These calculated values have been blurred a little, so none is exact

HfZrO4 [Pc], Y on Hf's site next to a vacancy of O, an ordered alloy | approximate HSE06 | -1/-3 charge-state transition energy above the VBM: 5.46 eV
HfO2 [Pca21], first-neighbour pair formed by Si substituting for Hf and Y at a site normally held by Hf | approximate HSE06 | E(0/-1) − E_VBM: 1.01 eV